About these data: all values are estimated by a machine-learned model of the named method and are neither calculated nor measured. Some random noise has been added.

In this work, the complex binding energy (sum of the two neutral formation energies minus that of the neutral pair) for a complex of Nb at a site normally held by Al and an interstitial Fe atom at nearest-neighbour separation in α-Al2O3 at the surrogate HSE06 level is about 0.8 eV.
Here the pair dissociation energy (energy needed to split the neutral pair into isolated neutral defects) for Ru on the Ge sublattice next to a single Cr atom replacing Si in SiGe (F-43m) is given by surrogate HSE06 as about 1.2 eV.
Note that the surrogate r2SCAN relaxed work of adhesion for a layer of Pb(001) on a substrate of NiSi(011) (MnP structure) with 10.6 Mn atoms per square nanometre sandwiched between them (remark: not checked against measurements) is 1.5 J/m².
Turning to Ru(0001) on β-YF3-type YF3(001) with 10.3 F atoms per square nanometre between them (remark: not checked against measurements), the surrogate r2SCAN relaxed separation work (lower of the values for leaving the impurity on the film or on the substrate) amounts to 0.5 J/m2.
We consider the nearest-neighbour configuration of the V_O defect and a single P atom replacing O in β-Ga2O3, for which the surrogate HSE06 defect-pair binding energy (all species neutral, positive for attraction) is 1.7 eV.
Density functional theory with surrogate HSE06 puts the binding energy (drop in energy from two distant neutral defects to one neutral pair) for Si containing the Ru interstitial and Ru occupying one Si site as nearest neighbours at 1.9 eV.
Property: segregation energy (negative when the best interface site is more stable than a site inside the semiconductor); system: an interstitial Ru atom at the interface of Ge(111) with an overlayer of Ta (bcc) (remark: an idealized interface); surrogate r2SCAN value: -2.3 eV.
As for the TiAl(101)/AlF3(01-12) (rhombohedral trifluoride structure) boundary decorated with an amount of Ti equivalent to 1/2 ML (remark: not checked against measurements), the relaxed interfacial work of separation with surrogate r2SCAN comes out at 1.3 J/m².
The surrogate HSE06 result for the neutral-pair binding energy (positive when the pair is more stable than its separate neutral parts) of an adsorbed N atom and C occupying one S site on neighbouring sites in monolayer MoS2 is about 2.8 eV.
The surrogate HSE06 result for the neutral complex binding energy of the nearest-neighbour configuration of a vacant As site and interstitial vanadium in GaAs is about 2.6 eV.
The surrogate r2SCAN result for the segregation energy of the RhSi/Ge(110) heterointerface hosting Ga on the Ge sublattice (remark: an idealized interface) is -0.80 eV.
